Machine-learning estimates, not calculations

Calculations on tetragonal Sn (110) on top of cubic TaC (100) with ML-r2SCAN+rVV10 yield a work of separation of 1.13 J/m².

With ML-r2SCAN+rVV10, we obtain for a Rh (111)/Al2O3 (01−12) (corundum type) stack (remark: this method failed a lab check: a work of adhesion's change between two substrates) a work of separation of 1.58 J/m².

With ML-r2SCAN+rVV10, we obtain for AgMg(110) on Mo2C(111) (ζ-Fe2N structure) (remark: this method has passed no lab check, and failed one on pairs that react) a work of separation of 2.42 J/m².

Calculations on cubic V3Si (100) on top of fcc Pd (110) with ML-r2SCAN+rVV10 yield a work of separation of 4.92 J/m².